amorphous Si81B19 oxynitride with 67% N
functional: ML-r2SCAN+rVV10
remark: a learned potential made the glass
formation energy E_f: -1.55 eV atom⁻¹

Si1−xGex (x = 0.8125)/Ge1−xSnx (x = 0.125) heterojunction grown on Ge(110)
functional: ML-HSE06 + spin-orbit coupling
remark: this method failed a lab check
ΔE_v (Si0.1875Ge0.8125 relative to Ge0.875Sn0.125): -0.40 eV